Estimates for ideal, clean interfaces

cubic Li2AgSb (100) covered by cubic ZrRu (100) was studied in estimated r2SCAN+rVV10 (remark: this method failed a lab check: work of separation), where its work of separation W_sep equals 2.4 J/m^2. Within estimated r2SCAN+rVV10, Ga (010)/rock salt-type NaF (110) (remark: this method failed a lab check: a work of adhesion's change between two substrates) is found to have a work of separation W_sep of 0.4 J/m^2. hexagonal Tc (10-11) covered by tetragonal MnIr (112) was studied in estimated r2SCAN+rVV10, where its work of separation W_sep equals 4.8 J/m^2. P63/mmc Hf(0001) on P-3m1 Ta2C(01-11) was studied in estimated r2SCAN+rVV10, where its work of separation W_sep equals 4.7 J/m^2. t-HfO2 (001) covered by cubic TiC (100) was studied in estimated r2SCAN+rVV10 (remark: this method failed a lab check: work of separation), where its work of separation W_sep equals 1.9 J/m^2. Within estimated r2SCAN+rVV10, B2 TbZn (110) covered by tetragonal V3B2 (100) is found to have a work of separation W_sep of 3.5 J/m^2. Within estimated r2SCAN+rVV10, orthorhombic PtGeSe (010) covered by cubic TiPtSn (100) is found to have a work of separation W_sep of 2.1 J/m^2. tetragonal MnO2 (110) covered by tetragonal InGaSb2 (100) [zincblende (110)] was studied in estimated r2SCAN+rVV10, where its work of separation W_sep equals 1.5 J/m^2.